Within ML-r2SCAN, tetragonal CaLa2CoS5 in I4/mcm, No. 140 is found to have an average electron effective mass of 2.28 m₀.